Machine-learning estimates, not calculations

Compound & Space group & Case & Functional & Remark & Result \\
\hline
α-Al2O3 & R-3c & C on O's site next to interstitial Cu & estimated HSE06 & shallow levels aren't counted & (+1/+3) transition level above the valence band 2.27 eV \\
wurtzite aluminum nitride & - & Na-Y pair (Na_Al–Y_Al) & estimated HSE06 & - & association energy for (Na_Al-Y_Al)^{+1} from Na_Al^{+1} + Y_Al^{0} (isolated defects minus complex) 0.22 eV \\
zinc-blende gallium arsenide & - & Al-Cu pair (Al_Ga–Cu_Ga) & ML-estimated HSE06 & shallow levels aren't counted & acceptor ionization energy (-1/0) 0.16 eV \\
SiC & P63mc & As migration by the vacancy mechanism, 4H, on Si's site, paired with a vacancy of Si, charge +3 & ML-estimated HSE06 & - & migration barrier 6.58 eV \\